Estimated by a model fitted to DFT

According to ML-r2SCAN+rVV10, cubic Laves phase MgCu2 (111)/hexagonal V2AlC (0001) has a work of separation per unit area of 4.35 J/m².
At the ML-r2SCAN+rVV10 level, P6/mmm AlB2(0001) on P-3m1 BaMg2Sb2(0001) (remark: this method failed a lab check: work of separation) shows a work of separation per unit area of 1.01 J/m².
At the ML-r2SCAN+rVV10 level, tetragonal Cr5B3 (101)/orthorhombic Na3AgO2 (001) (remark: this method failed a lab check: work of separation) shows a work of separation per unit area of 1.85 J/m².
According to ML-r2SCAN+rVV10, Pnma Nb2C(201) on P6/mmm VB2(10-12) has a work of separation per unit area of 4.34 J/m².